Cu2BeSiTe4 (I-42m, tetragonal), arsenic-on-silicon substitution by ML-r2SCAN+rVV10 with HSE06 band edges (remark: further charges may be stable) → Ec − ε(0/−1) 0.27 eV
BaAlSnH (P3m1, trigonal), vacancy on the tin sublattice by ML-DD-RSH-CAM (remark: further charges may be stable) → Ec − ε(0/−1) 0.40 eV
GeZr3O8 (I-42m, tetragonal), niobium-on-zirconium substitution by ML-HSE06 (remark: further charges may be stable) → Ec − ε(0/−1) 1.17 eV
Cd4Al6MoO16 (I-43m), Li on Cd's site by ML-r2SCAN with HSE06 band edges (remark: further charges may be stable) → Ec − ε(0/−1) 3.27 eV
magnesium dithiocyanate (Mg(SCN)2) (C2/c, monoclinic), nitrogen self-interstitial by ML-r2SCAN with HSE06 band edges (remark: further charges may be stable) → Ec − ε(0/−1) 2.53 eV
BaF2 (Pnma), F vacancy by ML-DD-RSH-CAM (remark: further charges may be stable) → Ec − ε(0/−1) 1.76 eV
Zn7In2As2Se7 (F222, orthorhombic), nitrogen-on-selenium substitution by ML-r2SCAN+rVV10 with HSE06 band edges (remark: further charges may be stable) → Ec − ε(0/−1) 1.56 eV
SrTaF7 (P2_1/m, monoclinic), tungsten-on-tantalum substitution by ML-HSE06 (remark: further charges may be stable) → Ec − ε(0/−1) 1.77 eV
Te2Se9 (P-1, triclinic), hydrogen interstitial by ML-r2SCAN+rVV10 with HSE06 band edges (remark: further charges may be stable) → Ec − ε(0/−1) 0.63 eV
HfCN2 (P6_3/mmc, hexagonal), nitrogen self-interstitial by ML-HSE06 (remark: further charges may be stable) → Ec − ε(0/−1) 1.81 eV
digold trioxide (Au2O3) (Fdd2, orthorhombic), chlorine-on-oxygen substitution by ML-HSE06 (remark: further charges may be stable) → Ec − ε(0/−1) 0.45 eV
CaMg(SiO3)2 (R-3, rhombohedral), technetium-on-calcium substitution by ML-HSE06 (remark: further charges may be stable) → Ec − ε(0/−1) 0.95 eV
RbAgCdSe2 (Cmme, orthorhombic), selenium on the silver site by ML-r2SCAN with HSE06 band edges (remark: further charges may be stable) → Ec − ε(0/−1) 1.35 eV
Rb2CdH4 (Pnma, orthorhombic), lithium-on-cadmium substitution by ML-DD-RSH-CAM (remark: further charges may be stable) → Ec − ε(0/−1) 3.53 eV
In3GaO6 (Ia-3, cubic), nitrogen-on-oxygen substitution by ML-HSE06 (remark: further charges may be stable) → Ec − ε(0/−1) 0.78 eV
MgCd2ZnS4 (I-4, tetragonal), nitrogen-on-sulfur substitution by ML-r2SCAN+rVV10 with HSE06 band edges (remark: further charges may be stable) → Ec − ε(0/−1) 2.06 eV
Pb2ZrPtO6 (R3m), Fe on Zr's site by ML-HSE06 (remark: further charges may be stable) → Ec − ε(0/−1) 2.51 eV
Fr2NaErCl6 (Fm-3m, cubic), zirconium-on-erbium substitution by ML-r2SCAN+rVV10 with HSE06 band edges (remark: further charges may be stable; 4f levels left out) → Ec − ε(0/−1) 1.02 eV
yttrium sesquiselenide (Y2Se3) (Fddd, orthorhombic), magnesium-on-yttrium substitution by ML-HSE06 (remark: further charges may be stable) → Ec − ε(0/−1) 1.85 eV
ErBi2S4Cl (P4/mmm), S on Cl's site by ML-HSE06 (remark: further charges may be stable; 4f levels left out) → Ec − ε(0/−1) 1.33 eV
yavapaiite-type BaSn(PO4)2, chromium-on-tin substitution by ML-r2SCAN with HSE06 band edges (remark: further charges may be stable) → Ec − ε(0/−1) 3.58 eV
CaZnSi2O6 (C2/c, monoclinic), carbon-on-oxygen substitution by ML-DD-RSH-CAM (remark: further charges may be stable) → Ec − ε(0/−1) 3.96 eV
SrCa2O3 (P-3m1, trigonal), nitrogen-on-oxygen substitution by ML-r2SCAN with HSE06 band edges (remark: further charges may be stable) → Ec − ε(0/−1) 2.54 eV
CdZnSi2P4 (I-4, tetragonal), lithium-on-cadmium substitution by ML-HSE06 (remark: further charges may be stable) → Ec − ε(0/−1) 2.06 eV